Formula & Space group & Theory & E$_{f}$ [eV atom⁻¹] \\
\hline
hexagonal Ba2 Ga6 Nb1 Zn3 & #187 & ML-DFT-r2SCAN & -0.3 \\